Estimated by a model fitted to DFT

ML-estimated r2SCAN gives migration of interstitial lanthanum in ZnTe (F-43m) (zinc-blende, charge +1) a migration barrier of 1.14 eV.
ML-predicted r2SCAN gives the Ca_Si–V_Si complex in charge state 0 in SiC (F-43m) (3C) a migration barrier of 5.32 eV.
ML-r2SCAN gives interstitial Zr atoms in the +2 charge state in C (Fd-3m) (diamond-cubic) a hopping barrier for long-range diffusion of 2.65 eV.
estimated r2SCAN predicts that the -2 state of mobile interstitial Si in monoclinic HfO2 has a migration energy of 1.95 eV.
ML-r2SCAN predicts that the 0 state of vacancy-assisted Ge on Zn sites (with V_Zn) in ZnS (F-43m) (zinc-blende) has a migration barrier of 1.88 eV.
ML-predicted r2SCAN predicts that P on the Ge site paired with a Ge vacancy in the -1 charge state in Ge (Fd-3m) (diamond-cubic) has a migration barrier of 1.47 eV.
surrogate HSE06 predicts that diffusing Ta interstitials carrying total charge +2 in zinc-blende AlAs has a migration enthalpy of 2.06 eV.
ML-r2SCAN gives Ag(i) carrying total charge 0 in MgO (Fm-3m) (rock-salt) a hopping barrier for long-range diffusion of 0.39 eV.
ML-estimated r2SCAN gives In on N moving with a neighbouring V_N in TaN (WC-type) a migration energy of 5.09 eV.
surrogate r2SCAN predicts that the B_Ga-V_Ga pair with charge -1 in zinc-blende GaSb has a diffusion barrier of 1.94 eV.
ML-r2SCAN gives the -4 state of Y-site Ni with an adjacent Y vacancy in bixbyite Y2O3 a diffusion barrier of 2.23 eV.
estimated r2SCAN gives the Sn interstitial with charge 0 in GaP (F-43m) (zinc-blende) a migration barrier of 0.83 eV.
ML-predicted HSE06 gives Cu migration by the interstitial mechanism in Sc2O3 (Ia-3) (bixbyite, charge 0) a migration energy of 0.75 eV.
ML-predicted r2SCAN predicts that C migration by the vacancy mechanism in InP (F-43m) (zinc-blende, on P's site, paired with a vacancy of P, charge +2) has a rate-limiting migration barrier of 2.17 eV.
ML-estimated r2SCAN predicts that In(Be) diffusing via V(Be) [-3] in BeO (P63mc) (wurtzite) has a kinetic barrier to long-range diffusion of 2.18 eV.
ML-predicted r2SCAN predicts that Se_O + V_O complex in the 0 charge state in hexagonal La2O3 has a long-range migration barrier of 2.73 eV.